crystal, symmetry, functional, remark, result
bilayer TaPd2Te3, -, ML-r2SCAN+rVV10, this method failed a lab check, work of separation 0.37 J m⁻²
C4HClO2Se2, P21/c, ML-r2SCAN+rVV10, -, CBM effective mass 3 mₑ
Rh₇InNb₈Ti₈O₄₈, "P4₂nm, tetragonal", ML-r2SCAN+rVV10, -, E_form -2.6 eV atom⁻¹
glassy Si₀.₈₆Ta₀.₁₄O₁.₁₀₁N₀.₆₄₆, -, ML-r²SCAN, a learned potential made the glass, zero-frequency dielectric constant 7.1
Ag₂Th, "Fd3̄m, cubic", ML-r²SCAN, -, modulus of elasticity in shear 32 GPa
amorphous Sb17S10Ga12Te61, -, an ML model of a learned potential, -, mass density 5.5 g/cm3
V₄Ti₇Ca₂N₁₄, "C2/m, monoclinic", ML-r²SCAN, -, E_form -1.6 eV atom⁻¹
Os(0001) on V-terminated cubic perovskite-structured SrVO₃(001), -, ML-r2SCAN+rVV10, this method failed a lab check, work of separation 2.3 J m⁻²